Estimated by a model fitted to DFT

compound, method, remark, W_sep [J/m2]
tetragonal CdGeAs2(100)/hexagonal AlN(0001)B, ML-predicted r²SCAN+rVV10, -, 1.85
cubic ZrO2(111)/trigonal BiPO4(10-10), ML-predicted r²SCAN+rVV10, -, 1.19
cubic MgAu(110)/hexagonal La10Si8O3(10-10), ML-predicted r²SCAN+rVV10, -, 1.7
Pnma Ni3B(010) on P-3m1 BaMg2P2(0001), ML-predicted r²SCAN+rVV10, this method failed a lab check: work of separation, 2.65
cubic ScAl3(100)/cubic LaTe(100), ML-predicted r²SCAN+rVV10, -, 1.26
P63/mmc Ti2GaN(0001) on Pbca HfO2(010), ML-predicted r²SCAN+rVV10, this method failed a lab check: work of separation, 3.31
Rh(111) on MoB2(10−14) (rhombohedral MoB2 structure), ML-predicted r²SCAN+rVV10, "this method has passed no lab check, and failed one on pairs that react", 4.34
cubic SrS(100)/tetragonal AgTaF6(001), ML-predicted r²SCAN+rVV10, -, 0.91
PdSi(111) with a Pb(001) overlayer, ML-predicted r²SCAN+rVV10, "this method has passed no lab check, and failed one on pairs that react", 1.4
trigonal Ti3O(0001)/hexagonal Li3P(10-10), ML-predicted r²SCAN+rVV10, this method failed a lab check: work of separation, 1.66
cubic Co2MnGa(110)/hexagonal Mg(0001), ML-predicted r²SCAN+rVV10, -, 2.47
I4/mcm CuAl2(101) on P63/mmc NiSb(10-10), ML-predicted r²SCAN+rVV10, -, 1.74
R-3m NaScO2(0001) on R-3c IrF3(01-12), ML-predicted r²SCAN+rVV10, -, 0.93
tetragonal MgF2(100)/tetragonal KN3(112), ML-predicted r²SCAN+rVV10, -, 0.49
Sb(0001) on ZrO2(001) (tetragonal zirconia structure), ML-predicted r²SCAN+rVV10, this method failed a lab check: a work of adhesion's change between two substrates, 0.35
MoN(0001) with a Pb(111) overlayer, ML-predicted r²SCAN+rVV10, "this method has passed no lab check, and failed one on pairs that react", 1.38
orthorhombic ScSi(001)/cubic BAs(110), ML-predicted r²SCAN+rVV10, this method failed a lab check: work of separation, 1.74
cubic SrHg(110)/cubic C(110), ML-predicted r²SCAN+rVV10, this method failed a lab check: work of separation, 1.94
cubic ScPd3(111)/cubic HoRh(111), ML-predicted r²SCAN+rVV10, -, 3.2
orthorhombic Zr2Se(010)/hexagonal Tm(10-11), ML-predicted r²SCAN+rVV10, -, 2.78
tetragonal Nb4N5(001)/tetragonal TaP(001), ML-predicted r²SCAN+rVV10, -, 3.48
cubic HgPo(110)/orthorhombic LaCrO3(100), ML-predicted r²SCAN+rVV10, this method failed a lab check: work of separation, 0.92
Si-terminated V3Si(111) with a Ni(111) overlayer, ML-predicted r²SCAN+rVV10, "this method has passed no lab check, and failed one on pairs that react", 4.38
tetragonal Ti5Te4(110)/rhombohedral HgIn(01-12), ML-predicted r²SCAN+rVV10, -, 0.72
cubic CaS(100)/cubic BN(100), ML-predicted r²SCAN+rVV10, -, 0.85
cubic Pd(110)/hexagonal Co(10-10), ML-predicted r²SCAN+rVV10, -, 4.11
cubic La2Sn2O7(100)/cubic RbBr(100), ML-predicted r²SCAN+rVV10, -, 0.63
tetragonal Pt2Si(101)/orthorhombic ZrSi2(021), ML-predicted r²SCAN+rVV10, -, 2.49
tetragonal In(001)/orthorhombic FeP2(010), ML-predicted r²SCAN+rVV10, this method failed a lab check: work of separation, 1.51
monoclinic Li3TaO4(001)/cubic VFeSb(100), ML-predicted r²SCAN+rVV10, -, 1.22
trigonal PdTe2(0001)/rhombohedral CuRhO2(10-14), ML-predicted r²SCAN+rVV10, this method failed a lab check: work of separation, 1.02
hexagonal Be(0001)/cubic Ta(110), ML-predicted r²SCAN+rVV10, -, 4.42